Q: What does ML-HSE06 give for Sn₃CaSr₃N₃ (space group P4/nmm, no. 129)?
A: The predicted band-gap energy is 0.00 eV.

Task: estimate the ML-HSE06 result for VLuPb₂O₆ (space group I4/m, no. 87).
Answer: predicted band-gap energy 2.91 eV

Q: What does ML-HSE06 give for ordered Tl₂SiGeTe₂.₅S₂.₅ (space group P4̄, no. 81)?
A: The predicted band-gap energy is 1.63 eV.

Q: What does ML-HSE06 give for BeCu₄H₃₂C₇N₁₆Cl₈ (space group P3̄m1, no. 164)?
A: The predicted band-gap energy is 3.54 eV.

Q: What does ML-HSE06 give for RbIrSe2 (space group C2/m)?
A: The predicted band-gap energy is 1.74 eV.

Q: What does ML-HSE06 give for UO3 (space group Pnma)?
A: The predicted band-gap energy is 3.47 eV.

Task: estimate the ML-HSE06 result for TiMgLaN₃ (space group Cc, no. 9).
Answer: predicted band-gap energy 2.91 eV

Task: estimate the ML-HSE06 result for Ba2SrBiO5 (space group Cmc21).
Answer: predicted band-gap energy 0.03 eV

Task: estimate the ML-HSE06 result for Sr3Ca3TiS8 (space group P-1).
Answer: predicted band-gap energy 2.25 eV

Q: What does ML-HSE06 give for Si₃O₄Br₂H₂ (space group I4̄, no. 82)?
A: The predicted band-gap energy is 6.37 eV.

Task: estimate the ML-HSE06 result for RhFe₃Ni₂O₈ (space group C2/m, no. 12).
Answer: predicted band-gap energy 2.41 eV

Task: estimate the ML-GW (G0W0 from r2SCAN) result for Al₂Be₂Li₃Rb₃N₆O₂₃ (space group I4̄2d, no. 122).
Answer: predicted band-gap energy 8.12 eV

Task: estimate the ML-HSE06 result for Pr₃CaTe₄ (space group Pm3̄m, no. 221) (remark: 4f levels left out).
Answer: predicted band-gap energy 0.00 eV

Task: estimate the ML-HSE06 result for HgSiSe₂F (space group Cmcm, no. 63).
Answer: predicted band-gap energy 2.30 eV

Q: What does ML-HSE06 give for Rh₃Se₂ (space group C2/c, no. 15)?
A: The predicted band-gap energy is 0.00 eV.

Task: estimate the ML-HSE06 result for Zr₂CO₂ (space group C2/m, no. 12).
Answer: predicted band-gap energy 0.86 eV